Estimates, from a fitted model

For each compound: ML-estimated fundamental band gap [electronvolts]; ML-estimated coefficient of linear thermal expansion [10⁻⁶/K]; ML-estimated heat of formation [eV/atom]
Mn₀.₉₅O₀.₈Te₀.₂, 2.26 12 -1.68
La0.92Er0.08SeCl, 2.60 16 -2.49
In₀.₄Ga₀.₆As₀.₄₅P₀.₅₅, 1.59 6.0 -0.42
Zn₃Tl₂O₆, 1.98 6.5 -1.28
Rb₉Zr₃Mn₂Br₂₅, 2.99 32 -1.81
Er₄TlC₂Br₅, 0.96 18 -1.46
Sn₀.₂₁Pb₀.₇₉Se, 0.05 20 -0.48
Na₂TeIrO₆, 1.08 14 -1.44
EuCu₂Sn₀.₂Ge₀.₈Se₄, 1.77 12 -0.84
Dy2S4Sr (I-42d), 2.86 13 -2.40
Zn₄SiTe₆, 1.86 10 -0.46
Sc₀.₈Yb₀.₂BO₃, 3.96 4.1 -3.37
Nd₀.₉₇Y₀.₀₃GaO₃, 4.76 9 -3.08
NaSb(CuS3)2, 1.49 17 -0.42
Y₃ClO₄, 5.81 10 -3.76
SnSe₀.₆₂S₁.₃₈, 1.77 11 -0.50